| crystal | space group | system | method | remark | result |
|---|---|---|---|---|---|
| junction between GaAs₁₋ₓPₓ (x = 0.1875) and InₓAl₁₋ₓAs (x = 0.6875), (001) orientation, at the in-plane lattice constant of InP | - | - | ML-HSE06 + SOC | this method failed a lab check | valence band lineup (GaAs₀.₈₁₂₅P₀.₁₈₇₅ measured from In₀.₆₈₇₅Al₀.₃₁₂₅As) 0.25 eV |
| Nb5Te2 | P4/mmm | (101) surface | ML-r2SCAN+rVV10 | - | E_vac − E_F 3.93 eV |
| Im-3m Nb(110) on C2/m ZnCdO2(100) | - | - | ML-r2SCAN+rVV10 with HSE06 band edges | this method failed a lab check | n-type Schottky barrier -0.56 eV |
| Ra₁₄Li₂CeN₇F₁₃ | C2/c, #15 | - | ML-DFT-r2SCAN | - | optical permittivity ε_opt 4.22 |
| Ca0.5Pb0.5ZrO3/CaTiO3 on KTaO3(001) | - | - | an ML model of a dielectric-dependent hybrid + SOC | this method failed a lab check | conduction band lineup (CaTiO₃ measured from Ca₀.₅Pb₀.₅ZrO₃) -1.66 eV |
| junction between AlₓGa₁₋ₓP (x = 0.5) and AlAs₁₋ₓPₓ (x = 0.4375), (001) orientation, at the in-plane lattice constant of GaAs | - | - | ML-HSE06 + SOC | this method failed a lab check | conduction band lineup (AlAs₀.₅₆₂₅P₀.₄₃₇₅ measured from Al₀.₅Ga₀.₅P) 0.00 eV |
| MgCoSb | Pbcm | - | ML-DFT-r2SCAN | - | estimated VBM–CBM gap 0.00 eV |
| zinc diphosphide | P4₃2₁2, #96 | arsenic incorporated on the phosphorus sublattice, under the most favorable growth conditions for the defect | ML-r2SCAN with HSE06 band edges | further charges may be stable | formation energy for E_F in the middle of the band gap 0.09 eV |